Estimates from a network trained on simulations for materials that may not exist (not first-principles results).

When TiNb<sub>2</sub>O<sub>6</sub>F<sub>2</sub> (space group P-3, No. 147) is calculated with ML-r²SCAN+rVV10, the universal anisotropy index A^U is 3.1.